According to ML-r2SCAN+U, ZnFeTiNb$_{3}$O$_{12}$ (space group R3c) (at 300 K) has an isotopically pure κ$_{ph}$ of 2.9 W/mK. According to ML-r2SCAN+rVV10, Sb2OS2 (space group P213) has an isotope-pure κ$_{ph}$ at T = 300 K, averaged over directions (BTE, r2SCAN) of 0.9 W/mK. At the ML-r2SCAN+rVV10 level, AgInSSe (space group I212121) (at 300 K) shows an isotopically pure κ$_{ph}$ of 0.5 W/mK. According to ML-r2SCAN+rVV10, BeNa$_{2}$SiSe$_{4}$ (space group C2/c) (at 300 K) has an isotopically pure κ$_{ph}$ of 0.7 W/mK.